Learned estimates of DFT results for materials that may not exist (not first-principles results).

compound & space group & theory & tensile modulus [GPa] \\
\hline
Au₃Bi₂In₄Tl₃Tb₂ & #5 & ML-r²SCAN+rVV10 & 56 \\